Machine-learning estimates for real and hypothetical materials

When Hf(CN2)F2 [P4/mmm] is calculated with ML-r²SCAN shifted to the HSE06 gap, the static refractive index n(0) is 1.82.
When CuTlCeS3 [P2_1/m] is calculated with ML-r²SCAN+rVV10, the E(VB) − E(VB−1) is 0.032 eV.
We ran ML-r²SCAN on Ca2Ge7O16 [R-3] and found that its Fröhlich α (holes) is 8.8.
We ran ML-r²SCAN on Ti4V2Ga3Cu3Au20 [I4/mmm] and found that its wavelength of the reflectance dip is 481 nm.